Estimates, from a fitted model

Columns: ML-estimated band gap [eV]; ML-estimated Debye temperature [K]; ML-estimated bulk modulus B [GPa]
Ca2LaNb0.9Tb0.1O6: 4.07, 453, 130
BaAsSe3: 1.76, 178, 26
Nd(InO2)3: 3.17, 401, 170
HgSc2S4: 1.68, 255, 80
Ga0.43Sb1.57Se0.3: 0.57, 211, 37
Ti1.97Hf0.03O3: 0.22, 656, 210
CsNa2I3: 5.44, 132, 13
Li2Ga2SnS6: 3.13, 283, 33
Tb0.04Gd1.96SnS5: 1.52, 293, 80
GdC6N9: 4.54, 333, 40
Co(BiBr3)2: 1.95, 119, 17
Li0.7Ag1.3ZnSnS4: 2.15, 254, 52
Rb0.97K0.03Tb2Ag3Te5 (#63): 1.26, 165, 35
Na2Zn(SiS3)2: 3.72, 280, 29
Sc2Cd3Si3O12: 4.79, 516, 150
MoSe1.8O0.2: 1.44, 259, 49
In0.29Ga0.71Sb0.2As0.8 (#216): 0.72, 285, 66
CsCe2Ag3S5: 1.78, 209, 44
FeMn1.615Al0.285O4: 1.64, 524, 170
Zn3WO6: 3.44, 388, 150
Cu2SnAs2Se7: 0.99, 191, 31
LaPSe4: 2.18, 198, 37
Si0.98Ge0.02Ag6SO8 (#141): 1.95, 262, 90
Cs2Zn0.95Hg0.05Ge3Se8: 2.27, 160, 19
HoPS: 1.29, 359, 100
Ba3Ho2P3.6Sb0.4S16: 3.08, 241, 34
Mg0.96Co0.04Pb2O5: 2.09, 338, 140
NaVSb2Mo2O12: 2.20, 336, 52
FeBi(TeO3)3: 2.43, 275, 56
Ba2GaAgS4: 2.71, 238, 47
As3BiPb3O12: 3.35, 263, 66
Rb0.97K0.03YS2: 4.00, 294, 46